Fe(110) on Li2O(111) (antifluorite structure) | ML-r²SCAN+rVV10 with HSE06 band edges | electron injection barrier: 4.55 eV